ML-r²SCAN gives GeSi<sub>64</sub> in R-3m an electron effective mass of 0.37 electron masses.